This document contains no calculations or measurements, only machine-learned estimates of what each named method would give. Some random noise has been added.

We report the surrogate r2SCAN dopant segregation energy (best interface site relative to the semiconductor interior, negative if the interface is preferred) for an extra O atom between lattice sites at the plane of contact between YPb2 (relaxed from COD 1523371) and Si(001) (remark: an idealized interface) as -1.21 eV.
For the relaxed work of adhesion of the Ga(010)/TiSi(001) (FeB structure) interface after the addition of F impurities at 2.5e14 cm⁻² (remark: this method has passed no lab check, and failed one on pairs that react), surrogate r2SCAN+rVV10 yields 1.3 J/m².
For a single Nb interstitial and the Hf-on-Ti substitution on neighbouring sites in rutile TiO2, surrogate HSE06 gives the neutral-pair binding energy as 0.9 eV.
For substitutional Sn at the interface between amorphous Nb0.9Ti0.1O2.45 and SiGe(001) (remark: an idealized interface; a learned potential made the glass), we find the surrogate r2SCAN segregation energy (energy change on moving the dopant from inside the semiconductor to its most stable interface site) to be 0.03 eV.
Result for C on the Si sublattice where Nb3Ge (A15) meets SiGe(110) (remark: an idealized interface), surrogate r2SCAN level, best-site segregation energy (interface minus semiconductor interior): -1.6 eV.
We consider interstitial Zn at the junction of amorphous Al2Mg2O5 and Si(001) (remark: an idealized interface; a learned potential made the glass), for which the surrogate r2SCAN bulk-to-interface transfer energy (dopant energy at the best interface site minus that in the semiconductor) is -0.6 eV.
Within the surrogate r2SCAN approximation, the impurity-modified work of separation for La(111) deposited over 10.5 atoms/nm² of Mn on B-ended Ta2B(001) (CuAl2 structure) (remark: not checked against measurements) takes the value 3.3 J/m².
Applied to the Hf5Si3 (Mn5Si3 type)/Si(111) interface with interstitial Nb (remark: an idealized interface), surrogate r2SCAN gives the segregation energy (final minus initial energy as the dopant leaves the semiconductor interior for the best interface site) as -2.7 eV.
Entry for the RuAl(110)/tungsten carbide-type MoC(10-10) boundary decorated with Ti at 10.9 atoms per nm² (remark: this method has passed no lab check, and failed one on pairs that react): surrogate r2SCAN+rVV10 work of separation (relaxed, with the impurity staying on whichever surface gives the lower energy) = 4.74 J/m2.
If you need the complex binding energy (sum of the two neutral formation energies minus that of the neutral pair) for the 1NN complex of substitutional Ta on the Zn site with the Li_Ga substitutional defect in InGaZnO4, surrogate HSE06 gives 4.8 eV.
Applied to the 1NN complex of a single Ag atom replacing Ge with Fe substituting for Si in SiGe, ordered as zinc blende (the real alloy is random), surrogate HSE06 gives the association energy (energy released on pairing, with all species neutral) as 0.4 eV.
As for an interstitial B atom at the plane of contact between TiAl and Si(001) (remark: an idealized interface), the dopant segregation energy (positive if the dopant prefers the semiconductor interior to every interface site) with surrogate r2SCAN comes out at about -3.7 eV.
